* In2 Mn1 Pt7 Rh1 (Pm): ML-r2SCAN+U (remark: without LO-TO splitting) highest zone-center phonon frequency 227 cm⁻¹
* Br4 Co1 Rb2 (Pnma): ML-r2SCAN+U+rVV10 (remark: without LO-TO splitting) highest zone-center phonon frequency 247 cm⁻¹
* Ag6 Be1 Bi2 O7 (P6$_3$/mmc): ML-r2SCANh (remark: without LO-TO splitting) highest zone-center phonon frequency 816 cm⁻¹
* Ag2 Cd1 Ge1 S2 Se2 (Pmn2$_1$): ML-r2SCAN (remark: without LO-TO splitting) highest zone-center phonon frequency 358 cm⁻¹
* Ga2 Se2 Te2 Zn1 (C2): ML-r2SCAN+rVV10 (remark: without LO-TO splitting) highest zone-center phonon frequency 239 cm⁻¹
* Cr1 Te2 Zn1 (Pna2$_1$): ML-r2SCAN (remark: without LO-TO splitting) highest zone-center phonon frequency 225 cm⁻¹
* Ca3 Fe3 N5 (P$\bar{1}$): ML-r2SCAN (remark: without LO-TO splitting) highest zone-center phonon frequency 735 cm⁻¹
* C$_{24}$H$_{36}$N$_2$O$_4$S$_2$ (P$\bar{1}$): ML-r2SCAN+rVV10 (remark: without LO-TO splitting) highest zone-center phonon frequency 3254 cm⁻¹
* Mn4Fe3Ge3Ru2 (P1): ML-r2SCAN (remark: without LO-TO splitting) highest zone-center phonon frequency 281 cm⁻¹
* Mg14 Mn1 Ni1 O16 (P4/mmm): ML-r2SCAN+U (remark: without LO-TO splitting) highest zone-center phonon frequency 625 cm⁻¹
* Hg1 Ni2 O3 (Imm2): ML-r2SCAN (remark: without LO-TO splitting) highest zone-center phonon frequency 562 cm⁻¹
* Rb10Cu5Ge2As3S20 (P-421m): ML-r2SCAN (remark: without LO-TO splitting) highest zone-center phonon frequency 442 cm⁻¹
* Ca2 Cl1 Fe1 O3 (P4/nmm): ML-r2SCAN+U+rVV10 (remark: without LO-TO splitting) highest zone-center phonon frequency 703 cm⁻¹
* As1 Au1 Sr1 (P6$_3$/mmc): ML-r2SCAN (remark: without LO-TO splitting) highest zone-center phonon frequency 170 cm⁻¹
* Ga2 Ge1 La1 Ni1 (Imm2): ML-r2SCAN (remark: without LO-TO splitting) highest zone-center phonon frequency 249 cm⁻¹
* Br1 O1 Pr1 (P4/nmm): ML-r2SCAN (remark: without LO-TO splitting) highest zone-center phonon frequency 485 cm⁻¹
* Bi1 In1 Te3 (P2$_1$/m): ML-r2SCAN+rVV10 (remark: without LO-TO splitting) highest zone-center phonon frequency 177 cm⁻¹
* As17 B8 Sb1 Si14 (P$\bar{1}$): ML-r2SCAN (remark: without LO-TO splitting) highest zone-center phonon frequency 763 cm⁻¹
* Ca2 Li2 Pt2 S3 Se3 (C2): ML-r2SCAN+rVV10 (remark: without LO-TO splitting) highest zone-center phonon frequency 391 cm⁻¹
* Co(IO3)2 (P21): ML-r2SCAN (remark: without LO-TO splitting) highest zone-center phonon frequency 796 cm⁻¹
* FeGa2Se4 (P-42m): ML-r2SCAN (remark: without LO-TO splitting) highest zone-center phonon frequency 267 cm⁻¹
* La2 Pb1 S4 (I$\bar{4}$2d): ML-r2SCAN+rVV10 (remark: without LO-TO splitting) highest zone-center phonon frequency 270 cm⁻¹
* Mn1 Mo2 Se4 Te2 (P3m1): ML-r2SCAN+rVV10 (remark: without LO-TO splitting) highest zone-center phonon frequency 327 cm⁻¹
* Ag1 Al1 S1 Se1 (I2$_1$2$_1$2$_1$): ML-r2SCAN (remark: without LO-TO splitting) highest zone-center phonon frequency 426 cm⁻¹